Estimates, from a fitted model

# ML-estimated polycrystalline bulk modulus [GPa]; ML-estimated energy of formation [eV/atom]; ML-estimated indentation hardness [GPa]; ML-estimated Young's modulus [gigapascals]; ML-estimated volume per atom [Å³ per atom]
AlGe, 69 -0.05 4.13 96 20
Fe2CuS4, 91 -0.53 3.27 89 16.4
CaZnO2, 115 -2.52 5.6 152 12.4
Al2Si0.935O4.408F1.56H0.44, 153 -3.35 12.0 252 9.4
Zn0.592Ca0.148Fe0.18Mg0.08Ga1.99O4, 195 -2.23 10.8 196 10.6
Mn2FeF6, 94 -2.79 2.72 84 12.7
Mo0.4Re0.6O2, 260 -1.76 13.6 282 10.8
SrKBeF5, 45.8 -3.74 1.83 59 13.9
Cu0.356Al0.534B2, 185 -0.13 19.0 296 8.5
FeInO, 101 -0.94 5.3 110 14.5
BiClCoO2, 54 -1.28 2.69 69 16.5
B6Re, 277 -0.23 34.9 543 7.7
ErBr, 33.1 -1.52 1.71 46.8 28
Zr5Rh3, 129 -0.67 4.48 63 19.1
FeSiS3, 41.6 -0.76 3.11 61 19.0
Zr0.7Y0.3O1.9009, 162 -3.84 10.6 221 12.2
cubic KCaMg2F7 [Fd-3m], 71 -3.83 2.92 94 13.1
trigonal Ca5P6 [P3_221], 55 -1.14 4.30 83 23
Mo3Ni2C0.2N0.8, 341 -0.22 12.2 363 12.1
Co71Sb29, 128 -0.06 4.55 139 14.0
BaH2SO5, 41.5 -1.99 1.62 44.0 12.3
NiSn13, 53 -0.10 1.42 60 26
CeB2, 143 -0.70 12.9 264 12.8
Ca2.32Mg0.987Fe0.01Mn0.002C0.681O6, 96 -2.67 5.0 111 12.3